These calculated values have been blurred a little, so none is exact.

We report the approximate HSE06 partition energy (inside In0.25Ga0.75N less inside GaN) for boron substituted for gallium or indium at the interface between In0.25Ga0.75N and the GaN(0001) substrate (2.85×10¹⁴/cm²) as -0.6 eV.
This section concerns Cu as an interstitial at the interface of GaP on Si(001) (0.84×10¹⁴ per cm²), whose segregation energy (from the interior of GaP) in approximate r2SCAN is about -0.79 eV.
Going by approximate HSE06 with spin–orbit coupling, the segregation energy from the bulk for the In-for-Si substitution at plane 2, site 1 (4-fold coordinated by Si) in a-Ti0.33Si0.67-on-Si contact sample 2 should be about -0.45 eV.
What does approximate HSE06 give for the binding energy (positive if they attract) (between neutral defects) of Si on Hf's site next to Ta on Hf's site in monoclinic HfO2 (P21/c)? 0.04 eV.
